Surrogate-model predictions

Compound & Functional & Remark & Work of separation W$_{sep}$ [J/m2] \\
\hline
orthorhombic Pd$_{2}$B(101)/cubic MgAg(110) & ML-r2SCAN+rVV10 & - & 2.58 \\
cubic argon(111)/tetragonal iron trigallide (001) & ML-r2SCAN+rVV10 & - & 0.2 \\
I4/mcm W5Si3(110) on Fm-3m Al(110) & ML-r2SCAN+rVV10 & - & 3.29 \\
Fm-3m NiSi2(111) on I41/amd BaCu2O2(100) & ML-r2SCAN+rVV10 & this method failed a lab check: work of separation & 1.19 \\
P4/mcc TaTe4(100) on P63/mmc Tl(10-10) & ML-r2SCAN+rVV10 & - & 0.65 \\
Cmcm BaPd(010) on P21/m ZrS3(001) & ML-r2SCAN+rVV10 & this method failed a lab check: work of separation & 1.21 \\
tetragonal Mo$_{5}$Ge$_{3}$(110)/tetragonal cadmium tin arsenide (110) & ML-r2SCAN+rVV10 & this method failed a lab check: work of separation & 2.42 \\
gallium(010)/Al-terminated γ-LiAlO2-type lithium aluminate (101) & ML-r2SCAN+rVV10 & this method failed a lab check: a work of adhesion's change between two substrates & 1.15 \\
cubic cobalt aluminide (110)/silica(100) [P4$_{1}$2$_{1}$2] & ML-r2SCAN+rVV10 & this method failed a lab check: work of separation & 2.53 \\
P3121 IrGe4(0001) on P63/mmc Mg(10-11) & ML-r2SCAN+rVV10 & - & 2.14 \\
tetragonal Hf$_{3}$Te$_{2}$(001)/chalcopyrite CaGeN$_{2}$(100) & ML-r2SCAN+rVV10 & this method failed a lab check: work of separation & 0.52 \\
orthorhombic strontium carbonate (101)/cubic rubidium hexachlorotellurate (100) & ML-r2SCAN+rVV10 & - & 0.26 \\
Pm-3m MgAu(110) on Pm-3m ScRh3(110) & ML-r2SCAN+rVV10 & - & 3 \\
half-Heusler VFeSb(110)/hexagonal indium nitride (11$\bar{2}$0) & ML-r2SCAN+rVV10 & - & 2.27 \\
hexagonal YGa$_{2}$(0001)/cubic zirconia(111) & ML-r2SCAN+rVV10 & this method failed a lab check: work of separation & 1.52 \\
hexagonal ruthenium(0001)/rhombohedral KDyS$_{2}$(10$\bar{1}$4) & ML-r2SCAN+rVV10 & this method failed a lab check: work of separation & 1.64 \\
cerium(001)/orthorhombic perovskite-type yttrium orthoaluminate (010) & ML-r2SCAN+rVV10 & this method failed a lab check: a work of adhesion's change between two substrates & 2.91 \\
rhombohedral bismuth ferrite (11$\bar{2}$0)/orthorhombic calcium zirconate (100) & ML-r2SCAN+rVV10 & - & 2.81 \\
Cmcm CrB(010) on Fm-3m ZrN(100) & ML-r2SCAN+rVV10 & - & 2.95 \\
hexagonal niobium gallium carbide (0001)/cubic Laves phase PrPt$_{2}$(110) & ML-r2SCAN+rVV10 & - & 4.08 \\
P-6m2 WN(10-12) on Fm-3m Co2MnSi(111) & ML-r2SCAN+rVV10 & - & 4.94 \\
Im-3m Li(110) on P4/nmm BaHI(001) & ML-r2SCAN+rVV10 & this method failed a lab check: work of separation & 0.27 \\
marcasite-type copper diselenide (101)/cubic lead selenide (100) & ML-r2SCAN+rVV10 & this method failed a lab check: work of separation & 0.51 \\
cubic cobalt disilicide (110)/orthorhombic distrontium germanide (100) & ML-r2SCAN+rVV10 & this method failed a lab check: work of separation & 1.59 \\